Compound; Symmetry; Method; Refractive index at 589 nm (E ⊥ c)
TlInF3; I4/mmm; ML-r²SCAN shifted to the HSE06 gap; 1.88
Tl2SeBr2Cl4; I4/m; ML-r²SCAN+rVV10 shifted to the HSE06 gap; 2.58
TlRbTeF6; P3; ML-r²SCAN shifted to the HSE06 gap; 1.70
V2Sn4Br3Cl9; P-3m1; ML-r²SCAN+U+rVV10 shifted to the HSE06 gap; 2.23
Cs3H2Br; P-3m1; ML-r²SCAN shifted to the HSE06 gap + SOC; 1.72
Na2LiLaCl6; R3; ML-r²SCAN+U shifted to the HSE06 gap; 1.67
Ca2OSe; P4/nmm; ML-r²SCAN+rVV10 shifted to the HSE06 gap; 2.18
KLiGa2H8; R-3; ML-r²SCAN shifted to the HSE06 gap; 1.72